Neural-network predictions:

When Hf<sub>4</sub>FeAl (space group P4/mcc) is calculated with ML-r2SCAN, the interband imaginary permittivity ε″ at 5 eV is 8.16.
When C10H24Cl3SnN (space group P-1) is calculated with ML-r²SCAN+rVV10 shifted to the HSE06 gap, the direct absorption coefficient at 589 nm is 0.0 per μm.
When Tl<sub>2</sub>CdGeTe<sub>4</sub> (space group I-42m) is calculated with ML-r²SCAN+rVV10 and r²SCAN, the integrated molar absorption coefficient of the strongest IR band is 379 km/mol.
When FrCuCl<sub>3</sub> (space group C2/m) is calculated with ML-r²SCAN+rVV10, the ∂E<sub>g</sub>/∂p is -93 meV/GPa.
We ran ML-r²SCAN+rVV10 on Ba<sub>3</sub>Nb<sub>2</sub>O<sub>8</sub>(01-12) on ZnSe(110) and found that its interfacial dipole is -1.76 eV.
We ran ML-r2SCAN on TaPd5Au2 (space group I4/mmm) and found that its elastic stiffness constant C<sub>66</sub> is 82.5 GPa.
When NiAl(110) on MoO3(100) (molybdite structure) is calculated with ML-r²SCAN+rVV10 (remark: this method failed a lab check), the W<sub>ad</sub> (capped at 2γ_metal) is 1.07 J m⁻².
We ran ML-r²SCAN + SOC on Rb<sub>8</sub>MgMn<sub>3</sub>Ge<sub>4</sub>Se<sub>16</sub> (space group Cmm2) and found that its valence-band spin-splitting energy is 0.20 meV.
When the (100) surface of CoWO(AsO4) (space group Pnma) is calculated with ML-r²SCAN+U, the height of occupied surface states above the valence-band maximum (VBM) is 0.235 eV.
We ran ML-r²SCAN+rVV10 on Fr<sub>2</sub>ZrI<sub>5</sub>Br (space group I4mm) and found that its hole effective mass along c is 1.21 m0.
We ran ML-r2SCAN on CuZn<sub>2</sub>GaSe<sub>4</sub> (space group P-42m) and found that its hole effective mass along c is 0.84 m0.
We ran ML-r2SCAN on Y<sub>2</sub>Tc<sub>3</sub>Si<sub>4</sub> (space group P2<sub>1</sub>/c) and found that its cohesive energy is 5.85 eV/atom.
When K<sub>3</sub>Ba<sub>2</sub>PaTe<sub>6</sub> (space group Pm-3m) is calculated with ML-r²SCAN+rVV10, the estimated E<sub>g</sub>^dir (with SOC) is 1.09 eV.
We ran ML-r²SCAN+rVV10 on Ca<sub>3</sub>YS<sub>4</sub> (space group R-3m) and found that its D(E<sub>F</sub>) is 0.202 per eV per atom.
We ran ML-r2SCAN on Ca<sub>8</sub>Al (space group Pmmn) and found that its interband imaginary permittivity ε″ at 5 eV is 2.61.
When CsV<sub>6</sub>O<sub>13</sub> (space group Cm) is calculated with ML-r2SCAN, the magnetisation μ<sub>0M</sub> is 0.222 T.